Surrogate-model predictions

Formula & Symmetry & Case & Theory & Remark & Result \\
\hline
diamond cubic Si & Fd-3m & complex of Pd on the Si sublattice and the Mn interstitial at nearest-neighbour separation & surrogate HSE06 & shallow levels aren't counted & 0/-1 thermodynamic level below the CBM 0.15 eV \\
wurtzite ZnO & - & nearest-neighbor pair of Sn at a Zn site and a S_O substitution & surrogate HSE06 & shallow levels aren't counted & distance of the +2/+1 level below the conduction band 0.16 eV \\